Estimated by a model fitted to DFT

{"formula": "tin(100) on sodium tantalate (120) (orthorhombic perovskite type)", "xc": "ML-r²SCAN+rVV10", "remark": "this method failed a lab check: a work of adhesion's change between two substrates", "work of separation [J/m²]": 0.45}
{"formula": "magnesium oxide (100)/tellurium(10-10)", "xc": "ML-r²SCAN+rVV10", "work of separation [J/m²]": 0.37}